| Formula | Symmetry | System | Functional | Remark | Result |
|---|---|---|---|---|---|
| RuTe2 | Pa-3 | tellurium-site bromine, at the chemical potential limit most favorable to the defect | ML-r²SCAN with HSE06 band edges | further charges may be stable | energy of formation for net charge +1 with the electron chemical potential at the VBM 0.37 eV |
| CsRbSiF6 | P312 | - | ML-r2SCAN | - | effective hole mass along the crystallographic c axis 23.2 m0 |
| La3CuRh3Ge2 | P-62m | - | ML-r2SCAN | - | DOS(EF) 0.536 per eV per atom |
| SrAg2SiTe2S2 | C2 | - | ML-r²SCAN+rVV10 shifted to the HSE06 gap | - | direct absorption onset at α = 10 μm⁻¹ 2.86 eV |